Learned estimates of DFT results (not simulated directly):

ZnAl2O4 (No. 227) was studied in ML-r2SCAN meta-GGA, where its static k value equals 8.7.